Machine-learning estimates, not calculations

| Formula | Space group | System | Theory | Migration barrier [eV] |
|---|---|---|---|---|
| La2O3 | P-3m1 | I migration by the interstitial mechanism, hexagonal, charge +1 | ML-estimated hybrid DFT (HSE06) | 0.98 |
| zinc-blende indium(III) phosphide | F-43m | interstitial ruthenium (Ru_i) diffusion, q = +2 | estimated hybrid DFT (HSE06) | 1.48 |
| GaN | P63mc | Ag migration by the interstitial mechanism, wurtzite, charge +1 | estimated DFT (r2SCAN) | 0.8 |
| zinc-blende gallium antimonide | F-43m | interstitial beryllium (Be_i) diffusion, q = +2 | ML-predicted DFT (r2SCAN) | 0.48 |
| tetragonal STO | I4/mcm | interstitial fluorine (F_i) diffusion, q = +1 | estimated DFT (r2SCAN) | 1.74 |
| ZnTe | F-43m | Ga migration by the interstitial mechanism, zinc-blende, charge -1 | ML-predicted DFT (r2SCAN) | 0.87 |
| bulk 2H-tungsten diselenide | P63/mmc | interstitial titanium (Ti_i) diffusion, q = +1 | estimated DFT (r2SCAN) | 1.56 |
| wurtzite aluminum nitride | P63mc | interstitial manganese (Mn_i) diffusion, q = +2 | estimated DFT (r2SCAN) | 2.08 |